Estimated by a model fitted to DFT

Calculations on the nearest-neighbour pair of the Cr interstitial and an interstitial O atom in monoclinic ZrO2 (P21/c) with ML-estimated HSE06 yield a binding energy (positive if they attract) (Cr_i(-1) + O_i(-2) → Cr_i–O_i(-3)) of -0.05 eV.

Calculations on the Ti_Hf substitutional defect adjacent to interstitial H in monoclinic HfO2 with surrogate HSE06 yield a binding energy (positive if they attract) (between neutral defects) of 2.28 eV.

With ML-estimated HSE06, we obtain for the In_C-F_i pair in 4H-SiC (remark: shallow levels aren't counted) an energy of the +2/+1 transition above the valence band top of 0.69 eV.

Calculations on the 1NN complex of a single P atom replacing N with the B-on-Al substitution in wurtzite AlN with estimated HSE06 (remark: shallow levels aren't counted) yield a ε(+1/0) measured down from the conduction band edge of 4.46 eV.

With ML-HSE06, we obtain for a Ge_Ga substitution paired with an extra, interstitial Be atom in wurtzite GaN (P63mc) a binding energy (positive if they attract) (Ge_Ga(+1) + Be_i(+2) → Ge_Ga–Be_i(+3)) of -1.04 eV.

Calculations on Re on the Si sublattice and Li on the Si sublattice on neighbouring sites in α-quartz SiO2 with ML-HSE06 yield a binding energy (attraction positive) for Li_Si(-3) + Re_Si(0) → Li_Si–Re_Si(-3) of 0.7 eV.

With estimated HSE06, we obtain for a complex of one Mn atom in an interstitial position and a single C interstitial at nearest-neighbour separation in ZnTe (F-43m) a complex binding energy with E_F at mid-gap of 1.16 eV.

With ML-predicted HSE06, we obtain for K on Sn's site next to interstitial Co in litharge-type SnO (remark: shallow levels aren't counted) a location of ε(+1/0) above the valence band edge of 0.58 eV.

Calculations on F on As's site next to In on Ga's site in zinc-blende GaAs with ML-predicted HSE06 yield a binding energy, neutral complex from neutral partners of 0.62 eV.

With ML-estimated HSE06, we obtain for Sb on the Ge sublattice and one Mg atom in place of a host Ge atom side by side in rutile GeO2 (P42/mnm) (remark: shallow levels aren't counted) a transition level above valence band (0/-1) of 0.83 eV.

With surrogate HSE06, we obtain for the S_Si-Na_i pair in diamond cubic Si (Fd-3m) (remark: shallow levels aren't counted) a +2/+1 ionization level above the VBM of 0.09 eV.

Calculations on As occupying one O site directly beside a vacancy on the In sublattice in InGaZnO4 (P2/m) (an ordered alloy) with estimated HSE06 (remark: shallow levels aren't counted) yield a +2/+1 charge-state transition energy above the VBM of 1.87 eV.

Calculations on Ni migration by the interstitial mechanism in BAs (F-43m) (zinc-blende, charge +1) with estimated r2SCAN yield an activation energy for migration of 1.08 eV.

With ML-HSE06, we obtain for the nearest-neighbour configuration of Be at an interstitial site and one Mn atom in place of a host Al atom in α-Al2O3 (R-3c) a binding energy (positive if they attract) (Mn_Al(0) + Be_i(+2) → Mn_Al–Be_i(+2)) of 0.36 eV.

With estimated HSE06, we obtain for a complex of Be in place of one Ge atom and S on the Ge site in diamond-cubic Ge a binding energy (positive if they attract) (Be_Ge(-2) + S_Ge(+2) → Be_Ge–S_Ge(0)) of 1.41 eV.

With ML-r2SCAN, we obtain for diffusing Sb interstitials in charge state +5 in hafnon, HfSiO4 a migration enthalpy of 1.93 eV.